{"compound": "monoclinic ThSnP3(001) slab", "space_group": "P21/c", "system": "from the bulk band edges", "method": "ML-r2SCAN", "valence band maximum below the vacuum level [eV]": 4.68}
{"compound": "Ta3Zn2Cd4As9", "space_group": "Cmc21", "system": "(110) surface, from the bulk band edges", "method": "ML-r2SCAN", "valence band maximum below the vacuum level [eV]": 4.84}
{"compound": "orthorhombic CuPS(101) slab", "space_group": "Pnma", "system": "from the bulk band edges", "method": "ML-r2SCAN", "valence band maximum below the vacuum level [eV]": 4.82}
{"compound": "BaCe2MgTe5", "space_group": "I4/mcm", "system": "(101) surface, from the bulk band edges", "method": "ML-r2SCAN", "valence band maximum below the vacuum level [eV]": 4.63}
{"compound": "monoclinic Sc(SeO4)(OH)", "space_group": "P21/c", "system": "(100) slab, from the bulk band edges", "method": "ML-HSE06", "valence band maximum below the vacuum level [eV]": 9.05}
{"compound": "hexagonal BaBeSiO4(11-22) slab", "space_group": "P63", "system": "from the bulk band edges", "method": "ML-r2SCAN", "valence band maximum below the vacuum level [eV]": 6.51}
{"compound": "trigonal Ba3NpTi2O9(0001) slab", "space_group": "P-3m1", "system": "from the bulk band edges", "method": "ML-r2SCAN+U", "valence band maximum below the vacuum level [eV]": 3.03}
{"compound": "orthorhombic NaSi2N3(010) slab", "space_group": "Cmc21", "system": "from the bulk band edges", "method": "ML-r2SCAN", "valence band maximum below the vacuum level [eV]": 5.00}
{"compound": "monoclinic Ac2HgOsO8(201) slab", "space_group": "C2/m", "system": "from the bulk band edges", "method": "ML-r2SCAN", "valence band maximum below the vacuum level [eV]": 6.13}
{"compound": "trigonal NiU2O6(11-21) slab", "space_group": "P321", "system": "from the bulk band edges", "method": "ML-r2SCAN", "valence band maximum below the vacuum level [eV]": 5.55}
{"compound": "TiF4", "space_group": "I41/a", "system": "(112) surface, from the bulk band edges", "method": "ML-HSE06", "valence band maximum below the vacuum level [eV]": 12.06}
{"compound": "tetragonal Fr18Te6Se2S(103) slab", "space_group": "I4/mmm", "system": "from the bulk band edges", "method": "ML-r2SCAN+rVV10", "valence band maximum below the vacuum level [eV]": 2.59}